Approximate values from a learned model for possibly hypothetical materials (not calculations).

Sr₃NiGa₃Si₂ in P-62m; ML-r2SCAN meta-GGA; absorption of a small sphere in water (400 to 700 nm): 15.8 μm²/μm³
YRu4CuIn2 in R-3m; ML-r2SCAN meta-GGA; absorption of a small sphere in water (400 to 700 nm): 14.8 μm²/μm³
La₃Rh₂Pd in P4/mmm; ML-r2SCAN meta-GGA; absorption of a small sphere in water (400 to 700 nm): 15.1 μm²/μm³
AuAs₂Se₄ in P3m1; ML-r2SCAN+rVV10; absorption of a small sphere in water (400 to 700 nm): 8.17 μm²/μm³
Pd₃Ir in I4/mmm; ML-r2SCAN meta-GGA; absorption of a small sphere in water (400 to 700 nm): 9.9 μm²/μm³
Mg₂FePt in I4/mmm; ML-r2SCAN meta-GGA; absorption of a small sphere in water (400 to 700 nm): 17.2 μm²/μm³
Ba₄Cu₄SnSb in P2₁/m; ML-r2SCAN meta-GGA; absorption of a small sphere in water (400 to 700 nm): 20.1 μm²/μm³
ScCu₂PdGa₂ in P-3m1; ML-r2SCAN meta-GGA; absorption of a small sphere in water (400 to 700 nm): 23.4 μm²/μm³
Cu₂TePd₁₁Pt in P4/mmm; ML-r2SCAN meta-GGA; absorption of a small sphere in water (400 to 700 nm): 16.1 μm²/μm³
Ba₂Cu₆BiAs in R-3m; ML-r2SCAN meta-GGA; absorption of a small sphere in water (400 to 700 nm): 19.3 μm²/μm³
Rh6IrGa2 in Fmmm; ML-r2SCAN meta-GGA; absorption of a small sphere in water (400 to 700 nm): 10.4 μm²/μm³
Sc₂PS in R-3m; ML-r2SCAN meta-GGA; absorption of a small sphere in water (400 to 700 nm): 11.8 μm²/μm³
PtNiAuSn in Pmmm; ML-r2SCAN meta-GGA; absorption of a small sphere in water (400 to 700 nm): 15.5 μm²/μm³
BaRhIn₂Sn in P6₃/m; ML-r2SCAN meta-GGA; absorption of a small sphere in water (400 to 700 nm): 18.6 μm²/μm³
ZnPt₂O₆ in P-31m; ML-r2SCAN meta-GGA; absorption of a small sphere in water (400 to 700 nm): 6.51 μm²/μm³
KSnS₂ in R-3m; ML-r2SCAN meta-GGA; absorption of a small sphere in water (400 to 700 nm): 4.59 μm²/μm³
Ca₂Mg₂InCu₂O in P4/mmm; ML-r2SCAN meta-GGA; absorption of a small sphere in water (400 to 700 nm): 27.8 μm²/μm³
Zr6ZnGa3Ni4C3 in C2/m; ML-r2SCAN meta-GGA; absorption of a small sphere in water (400 to 700 nm): 13.6 μm²/μm³
Ti₂TlGa in P4/mmm; ML-r2SCAN meta-GGA; absorption of a small sphere in water (400 to 700 nm): 13.8 μm²/μm³
Ti₁₇Mn₂Si₂As₇C₈ in P-6m2; ML-r2SCAN meta-GGA; absorption of a small sphere in water (400 to 700 nm): 13.4 μm²/μm³
TaMn₂Zn in P4/mmm; ML-r2SCAN meta-GGA; absorption of a small sphere in water (400 to 700 nm): 10.8 μm²/μm³
BaCrO3 in P63/mmc; ML-r2SCAN+U; absorption of a small sphere in water (400 to 700 nm): 4.34 μm²/μm³
MgPdSi in P2₁/c; ML-r2SCAN meta-GGA; absorption of a small sphere in water (400 to 700 nm): 16.2 μm²/μm³
Pd₄PtCu₇ in P-3m1; ML-r2SCAN meta-GGA; absorption of a small sphere in water (400 to 700 nm): 19.9 μm²/μm³
Zr16Sc4B12N5 in Immm; ML-r2SCAN meta-GGA; absorption of a small sphere in water (400 to 700 nm): 14.7 μm²/μm³
LaMg₂Ga₆ in P6/mmm; ML-r2SCAN meta-GGA; absorption of a small sphere in water (400 to 700 nm): 11.0 μm²/μm³
YPd4B4 in P42/nmc; ML-r2SCAN meta-GGA; absorption of a small sphere in water (400 to 700 nm): 18.3 μm²/μm³
InTi₂N₃ in P-3m1; ML-r2SCAN meta-GGA; absorption of a small sphere in water (400 to 700 nm): 15.7 μm²/μm³
Ba₇Co₂Sn₃ in Cmmm; ML-r2SCAN meta-GGA; absorption of a small sphere in water (400 to 700 nm): 18.8 μm²/μm³
Y₄AsNSe₂ in P2/m; ML-r2SCAN+rVV10; absorption of a small sphere in water (400 to 700 nm): 12.6 μm²/μm³
Sc₁₂In₃Ga in P4/mmm; ML-r2SCAN meta-GGA; absorption of a small sphere in water (400 to 700 nm): 23.0 μm²/μm³
LaHf₁₂Zr₉Fe₂N₂₄ in Cmmm; ML-r2SCAN meta-GGA; absorption of a small sphere in water (400 to 700 nm): 32.8 μm²/μm³